Surrogate-model predictions

tetragonal MoO2(001)/orthorhombic Ca2Ge(011) interface; ML-estimated r2SCAN+rVV10 (remark: this method failed a lab check: work of separation); work of separation 2.05 J/m²
Pb(001) on a TiAl-terminated Ti3AlC(001) substrate; ML-estimated r2SCAN+rVV10 (remark: this method has passed no lab check, and failed one on pairs that react); work of separation 1.6 J/m²